formula  space group  case  theory  ionization energy [eV]
C$_{12}$H$_{12}$N$_2$O$_3$S  P-1  (012) face, from the bulk band edges  ML-r2SCAN+rVV10  5.66
Sr$_3$B$_2$S$_6$  C2/c  (110) face, from the bulk band edges  ML-HSE06  5.28
K5GaSn2  P21/m  (001) surface, from the bulk band edges  ML-r2SCAN  2.04
LiYNiCO$_6$  P2$_1$/m  (010) face, from the bulk band edges  ML-HSE06  7.25